Note: every value here is a machine-learned estimate of the named method's result; none was calculated or measured. Some random noise has been added.

Property: pairing energy for neutral pair from neutral constituents (positive means attraction); system: a platinum–sodium defect pair (Pt_i–Na_i) in zinc-blende Si0.5Ge0.5 (F-43m, ordered alloy); ML-predicted hybrid DFT (HSE06) value: about 1.2 eV.
The binding energy (positive if they attract) (between neutral defects) for the Re_Si–S_Ge complex in zinc-blende Si0.5Ge0.5 (F-43m, #216, ordered mixed crystal), according to ML-predicted hybrid DFT (HSE06), is about 2.3 eV.
We consider a substitutional F impurity neighboring a substitutional Co impurity in diamond cubic silicon (Fd3̄m, cubic), for which the ML-predicted hybrid DFT (HSE06) binding energy (positive if they attract) (between neutral defects) is 2.2 eV.
With exchange and correlation described by ML-predicted hybrid DFT (HSE06), the binding energy of the complex (positive if bound) for neutral defects for a defect pair of a ruthenium substitutional and a niobium substitutional in diamond cubic silicon is 2.1 eV.
The binding energy of the complex for neutral defects (energy released on pairing) for Hf on Ge's site next to Nb on Si's site in zinc-blende SiGe (F-43m, an ordered alloy), according to ML-predicted hybrid DFT (HSE06), is 2.41 eV.
The ML-predicted hybrid DFT (HSE06) number for the capture energy (drop in energy on adding one neutral interstitial to the neutral cluster) of one gold atom in an interstitial position trapped by the SV complex in diamond cubic elemental silicon (#227) is about 4.7 eV.
Applied to the vacancy-centred BInV cluster in diamond cubic Si (Fd-3m), ML-predicted hybrid DFT (HSE06) gives the total association energy (energy released when the vacancy and all dopants come together, all species neutral) as 2.9 eV.
According to ML-predicted hybrid DFT (HSE06), the binding energy (positive if they attract) (between neutral defects) for a defect pair of the vanadium interstitial and the hafnium interstitial in α-Ge equals 1.9 eV.
